Surrogate-model predictions

surrogate r²SCAN+rVV10 gives tetragonal Ir₃Si(001) grown on orthorhombic LaBO₃(101) (remark: this method failed a lab check: work of separation) an interfacial work of separation of 1.11 J/m^2.
surrogate r²SCAN+rVV10 gives cubic HfO₂(110) grown on cubic AlSb(110) an interfacial work of separation of 1.35 J/m^2.
surrogate r²SCAN+rVV10 gives Fd-3m Si(111) on I-42d CdSiAs2(110) an interfacial work of separation of 1.69 J/m^2.
surrogate r²SCAN+rVV10 gives tetragonal NbRu(110) grown on orthorhombic Y₄C₅(010) an interfacial work of separation of 3.92 J/m^2.
surrogate r²SCAN+rVV10 predicts that hexagonal C(0001) grown on trigonal Ta₂C(101̄0) has an interfacial work of separation of 1.77 J/m^2.
surrogate r²SCAN+rVV10 predicts that cubic Yb(111) grown on cubic Co₂MnGa(110) has an interfacial work of separation of 2.69 J/m^2.
surrogate r²SCAN+rVV10 gives tetragonal Ti₄O₅(100) grown on tetragonal CdZnTe₂(001) [zincblende (100)] (remark: this method failed a lab check: work of separation) an interfacial work of separation of 1.21 J/m^2.
surrogate r²SCAN+rVV10 predicts that F-43m AlAs(111)A on F-43m CuBr(111)A has an interfacial work of separation of 1.21 J/m^2.
surrogate r²SCAN+rVV10 predicts that orthorhombic SrH₂(011) grown on rhombohedral Ba₂BiSbO₆(112̄0) has an interfacial work of separation of 1.58 J/m^2.
surrogate r²SCAN+rVV10 predicts that cubic PrB₆(111) grown on cubic LaSe(100) has an interfacial work of separation of 1.24 J/m^2.
surrogate r²SCAN+rVV10 gives tetragonal BaTiO₃(100) grown on orthorhombic Au₂O₃(110) an interfacial work of separation of 2.12 J/m^2.
surrogate r²SCAN+rVV10 predicts that P63/mmc BaAgP(0001) on F-43m GaAs(111)A has an interfacial work of separation of 0.6 J/m^2.
surrogate r²SCAN+rVV10 predicts that tetragonal TiH₂(112) grown on orthorhombic KO(010) (remark: this method failed a lab check: work of separation) has an interfacial work of separation of 1.73 J/m^2.
surrogate r²SCAN+rVV10 gives monoclinic ZrTe₃(101̄) grown on cubic SiC₂N₄(110) (remark: this method failed a lab check: work of separation) an interfacial work of separation of 0.31 J/m^2.
surrogate r²SCAN+rVV10 predicts that tetragonal Gd₂BiO₂(001) grown on cubic TiIr₃(110) has an interfacial work of separation of 3.39 J/m^2.
surrogate r²SCAN+rVV10 predicts that cubic Ca(100) grown on cubic BP(100) (remark: this method failed a lab check: work of separation) has an interfacial work of separation of 3 J/m^2.
surrogate r²SCAN+rVV10 gives cubic GaP(111)B grown on cubic K₂O(111) an interfacial work of separation of 1.45 J/m^2.
surrogate r²SCAN+rVV10 predicts that orthorhombic CrB₄(100) grown on tetragonal CdSiAs₂(101) (remark: this method failed a lab check: work of separation) has an interfacial work of separation of 2.41 J/m^2.
surrogate r²SCAN+rVV10 gives I41md NbAs(001) on I4/mcm W2B(001) an interfacial work of separation of 4.87 J/m^2.
surrogate r²SCAN+rVV10 predicts that P63/mcm Ti5Si3(0001) on P-3m1 SrMg2N2(0001) (remark: this method failed a lab check: work of separation) has an interfacial work of separation of 2.35 J/m^2.
surrogate r²SCAN+rVV10 gives tetragonal Ti₅Si₄(100) grown on hexagonal WN(101̄2) an interfacial work of separation of 4.55 J/m^2.
surrogate r²SCAN+rVV10 gives monoclinic PbTi₃O₇(001) grown on trigonal Ag₂BaS₂(0001) an interfacial work of separation of 0.67 J/m^2.
surrogate r²SCAN+rVV10 predicts that Li(110) on Mo2N(100) (anti-anatase structure) (remark: this method has passed no lab check, and failed one on pairs that react) has an interfacial work of separation of 2.32 J/m^2.
surrogate r²SCAN+rVV10 predicts that orthorhombic Ga(111) grown on orthorhombic YSi(010) has an interfacial work of separation of 2.08 J/m^2.
surrogate r²SCAN+rVV10 gives Fm-3m Pb(100) on Fm-3m Cs2ZrCl6(100) (remark: this method failed a lab check: work of separation) an interfacial work of separation of 0.18 J/m^2.
surrogate r²SCAN+rVV10 predicts that cubic Nb₃Pt(111) grown on trigonal PtTe₂(0001) has an interfacial work of separation of 2.68 J/m^2.
surrogate r²SCAN+rVV10 gives Au(001) on In2O3(0001) (corundum structure) (remark: this method failed a lab check: a work of adhesion's change between two substrates) an interfacial work of separation of 1.13 J/m^2.
surrogate r²SCAN+rVV10 predicts that rhombohedral Y₂C(0001) grown on hexagonal LaZn₅(0001) has an interfacial work of separation of 2.57 J/m^2.
surrogate r²SCAN+rVV10 predicts that the interface between Li(110) and YF₃(010) (remark: this method failed a lab check: a work of adhesion's change between two substrates) has an interfacial work of separation of 0.72 J/m^2.
surrogate r²SCAN+rVV10 predicts that orthorhombic Nd₂S₃(101) grown on cubic CaSe(100) has an interfacial work of separation of 0.61 J/m^2.
surrogate r²SCAN+rVV10 predicts that orthorhombic Ag₂BaSnSe₄(001) grown on cubic KF(100) has an interfacial work of separation of 0.23 J/m^2.
surrogate r²SCAN+rVV10 gives cubic TiIr₃(110) grown on cubic TbZn(110) an interfacial work of separation of 4.28 J/m^2.